At the ML-r2SCAN+rVV10 level, the Ni (001)/LaGaO3 (100) interface (remark: this method failed a lab check) shows a separation work of 1.87 J/m2. According to ML-r2SCAN+rVV10, R-3m KPrO2(0001) on P4/nmm WO3(001) (remark: this method failed a lab check) has an ideal work of separation (W_sep) of 0.55 J/m2. At the ML-r2SCAN+U+rVV10 level, trigonal rubidium manganese oxide RbMn2O6 (P-31m, trigonal) shows a plasma frequency of 0.77 eV. According to ML-hybrid DFT (HSE06), the (110) facet of tetragonal barium zirconium sulfide Ba3ZrS5 (I4/mcm, tetragonal) (from the bulk band edges) has an ionization potential (IP) of 5.02 eV. At the ML-DFT (r2SCAN) level, crystalline Ti3Mo on amorphous Al2O3 with 4.5 O/nm² between them (remark: a learned potential made the glass) shows an ideal work of separation with unrelaxed surfaces of 2.70 J/m2. According to ML-DFT (r2SCAN), Y2MgTiZn2P2O13 (C2) has an effective mass of electrons of 7.3 m_0. According to ML-DFT (r2SCAN), amorphous B78H22 (density 2.391 g/cm³) (remark: a learned potential made the glass) has a dielectric constant κ (static) of 14.4. According to ML-DFT (r2SCAN), orthorhombic C2Mg3 (Pbcn, orthorhombic) has a modulus of rigidity of 61 GPa. At the ML-r2SCAN and r2SCAN+rVV10 level, Pt4SiS6 (Cc) shows a static εr of 13.5. According to ML-HSE06 on a learned potential's paths, magnesium vacancy diffusion in tetragonal magnesium titanium oxide MgTi2O4 (I4_1/a, tetragonal) (ion charge: 2, path: the easiest) has an activation energy for migration of 0.82 eV. According to ML-DFT (r2SCAN), trigonal BaSbIrO6 (P312, trigonal) (remark: without LO-TO splitting) has a highest Γ-point phonon frequency of 675 1/cm. At the ML-DFT (r2SCAN) level, monoclinic intermetallic Sr2Pd2Zn3 (C2/m, monoclinic) shows a plasma frequency of 4.46 eV.